Within ML-r2SCAN meta-GGA, I2Au17 in P6_3/mmc is found to have a zero-point energy (ZPE) of 14.4 meV atom⁻¹. Within ML-r2SCAN meta-GGA, Nb3Al2Pd in P4132 is found to have a zero-point energy (ZPE) of 38.8 meV atom⁻¹. Within ML-r2SCAN meta-GGA, Nb2O in C2/m is found to have a zero-point energy (ZPE) of 49.8 meV atom⁻¹. Ca2NI in R-3m was studied in ML-r2SCAN meta-GGA, where its zero-point energy (ZPE) equals 37.7 meV atom⁻¹. LaScO3 in Pnma was studied in ML-r2SCAN meta-GGA, where its zero-point energy (ZPE) equals 58.1 meV atom⁻¹. UO3 in P2_1/c was studied in ML-r2SCAN meta-GGA, where its zero-point energy (ZPE) equals 60.4 meV atom⁻¹. Cs9Fe5Cu10O12 in P21/c was studied in ML-r2SCAN meta-GGA, where its zero-point energy (ZPE) equals 40.2 meV atom⁻¹. Within ML-r2SCAN+rVV10, TiGe2Se4 in Pbam is found to have a zero-point energy (ZPE) of 27.6 meV atom⁻¹.